# Learned estimates of DFT results for possibly hypothetical materials (not first-principles results)

[ML-r2SCAN with HSE06 band edges] YNi contact to H-terminated diamond(110) (remark: this method failed a lab check): electron barrier = 3.8 eV
[ML-r2SCAN with HSE06 band edges] Pt7Cu on ZnTe(110) (remark: this method failed a lab check): electron barrier = 1.1 eV
[ML-r2SCAN with HSE06 band edges] Sn contact to β-Ga2O3(010) (remark: this method failed a lab check): electron barrier = 0.8 eV
[ML-r2SCAN with HSE06 band edges] Hf2Cu on BAs(001) (remark: this method failed a lab check): electron barrier = 1.0 eV
[ML-r2SCAN with HSE06 band edges] V2Ga5 contact to H-terminated diamond(100) (remark: this method failed a lab check): electron barrier = 4.9 eV
[ML-r2SCAN with HSE06 band edges] RhTe contact to GaN(0001) (remark: this method failed a lab check): electron barrier = 0.3 eV
[ML-r2SCAN with HSE06 band edges] V3Pd contact to c-BN(001) (remark: this method failed a lab check): electron barrier = 3.3 eV
[ML-r2SCAN with HSE06 band edges] Y5Sn3 on InGaP2(001) (remark: this method failed a lab check): electron barrier = 0.6 eV
[ML-r2SCAN with HSE06 band edges] VB2 on AlGaN2(000-1) (remark: this method failed a lab check): electron barrier = 1.6 eV
[ML-r2SCAN with HSE06 band edges] Zr2Pd contact to AlAs(110) (remark: this method failed a lab check): electron barrier = 0.6 eV
[ML-r2SCAN with HSE06 band edges] ErSi on β-Ga2O3(010) (remark: this method failed a lab check; 4f levels left out): electron barrier = 0.0 eV
[ML-r2SCAN with HSE06 band edges] Ta contact to GaN(10-10) (remark: this method failed a lab check): electron barrier = 0.6 eV